According to ML-DFT-HSE06, RbTl$_2$PaF$_8$ in No. 119 has an electronic permittivity of 2.61. At the ML-r2SCAN+rVV10 level, amorphous Ge$_{38}$S$_{36}$Sb$_{10}$Se$_{16}$ (remark: a learned potential made the glass) shows a formation energy of -0.15 eV/atom. At the ML-r2SCAN+rVV10 level, Ra$_3$Sr$_2$Sn$_4$Te$_9$ in No. 71 shows an electron effective mass of 0.230 electron masses. At the ML-DFT-HSE06 level, a selenium vacancy in CdGa$_4$As$_4$Se in No. 160 (remark: further charges may be stable) shows a transition level above valence band (0/-1) of 1.08 eV. At the ML-r2SCAN+rVV10 level, CsInTe$_2$ in No. 2 shows a formation energy of -0.88 eV per atom. At the ML-r2SCAN+rVV10 level, YNb3O9 in C2/c shows a formation energy of -3.07 eV per atom. According to ML-r2SCAN with HSE06 band edges, a Zr$_3$Cu$_4$Si$_2$/AlSb(001) Schottky junction (remark: this method failed a lab check) has an electron barrier of 0.93 eV. According to an ML model of the study of adsorption in HSE06 (starting from r2SCAN's structures), the (112) surface of LaPt2Mg2 in P4/nmm has an adsorption energy of O by HSE06 of -1.50 eV. At the ML-DFT-r2SCAN level, a V$_3$Rh/ZnSe(001) Schottky junction shows an interface energy of 1.20 J/m². At the ML-DFT-r2SCAN level, a dilute Al solute in Ir in Fm-3m shows a heat of solution from its element of -1.69 eV. According to ML-DFT-r2SCAN, amorphous LaSiO$_x$N$_y$ (La:Si = 60:40, O:N = 76:24) (remark: a learned potential made the glass) has a formation energy of -2.93 eV/atom. According to ML-DFT-r2SCAN, amorphous Ti21Ba31Se48 (remark: a learned potential made the glass) has a static dielectric constant of 15.6. At the ML-r2SCAN+rVV10 level, amorphous Ge$_{27}$S$_{55}$Sb$_{18}$ (remark: a learned potential made the glass) shows a formation energy of -0.19 eV/atom. According to ML-r2SCAN+rVV10 with HSE06 band edges, Sn(100)/Zr-terminated SrZrO$_3$(101) (orthorhombic perovskite structure) has an electron barrier of 1.78 eV. According to ML-r2SCAN+rVV10, amorphous As$_{14}$Mg$_{23}$Pb$_{21}$Te$_{42}$ (remark: a learned potential made the glass) has a formation energy of -0.42 eV/atom. At the ML-DFT-r2SCAN level, a PtZn/AlN(000$\bar{1}$) Schottky junction shows an interface energy of 1.92 J/m². According to ML-r2SCAN+rVV10, orthorhombic Mo$_2$C(010)/hexagonal ZnO(11$\bar{2}$0) (remark: this method failed a lab check) has a work of separation of 2.93 J/m². According to ML-DFT-r2SCAN, CaP in No. 187 has a hole mass of 0.56 m_e. At the ML-r2SCAN+rVV10 level, Cd$_4$AlPTe$_4$ in No. 8 shows an estimated band gap of 1.22 eV. According to ML-DFT-r2SCAN, Hf2CoSi2 in C2/m has a bulk modulus of 175 GPa. At the ML-r2SCAN+rVV10 with HSE06 band edges level, a hexagonal Mg(10$\bar{1}$1) contact to rhombohedral KHoS$_2$(10$\bar{1}$4), fit 2 (remark: this method failed a lab check; 4f levels left out) shows an electron barrier of 0.51 eV. At the ML-r2SCAN and r2SCAN+rVV10 level, Ba$_2$AlCuW$_4$Se$_{10}$ in No. 1 shows a static dielectric constant of 14.3. According to ML-r2SCAN+rVV10 with HSE06 band edges, cubic BaSnO$_3$(110) covered by rhombohedral CdCl$_2$(0001) has a valence offset (film less substrate) of -1.27 eV. According to ML-DFT-r2SCAN, cubic Laves phase ZrNi$_2$ has a plasma energy in r2SCAN of 3.29 eV. At the ML-r2SCAN+rVV10 level, orthorhombic ZrPtGe(001)/cubic Mg$_2$Si(110) (remark: this method failed a lab check) shows a work of separation of 2.36 J/m². According to ML-r2SCAN+rVV10, Rb$_2$NaInI$_4$ in No. 10 has an estimated band gap of 2.96 eV. At the ML-DFT-HSE06 level, a (110)-oriented Sr$_2$SbF surface in No. 64 (from the bulk band edges) shows an ionization energy of 3.23 eV. According to ML-r2SCAN+U and HSE06, MnTi4(VO4)6 in Pm-3 has a static dielectric constant of 22.8. At the ML model of a dielectric-dependent hybrid+SOC level, SrHf$_{0.25}$Ge$_{0.75}$O$_3$/SrHfO$_3$, pseudomorphic on SrTiO$_3$(001) (remark: this method failed a lab check) shows a hole barrier from the first layer into the second of 0.37 eV. According to ML-r2SCAN+rVV10, BaAs$_3$ in No. 12 has a formation energy of -0.79 eV per atom. At the ML-DFT-r2SCAN level, In$_8$Au$_4$N in No. 204 shows a formation energy of -0.17 eV per atom. At the ML-DFT-r2SCAN level, Ti$_4$Al$_2$VN in No. 15 shows an estimated band gap of 0.00 eV.